Machine-learning estimates, not calculations

crystal	case	method	result
4H-SiC	interstitial fluorine paired with an indium-on-carbon substitution	ML-predicted hybrid DFT (HSE06)	binding energy (positive if they attract) (In_C(0) + F_i(-1) → In_C–F_i(-1)) 0.88 eV
alpha-quartz SiO2	tin-on-silicon substitution paired with a calcium-on-silicon substitution	ML-estimated hybrid DFT (HSE06)	binding energy (positive if they attract) (between neutral defects) 0.88 eV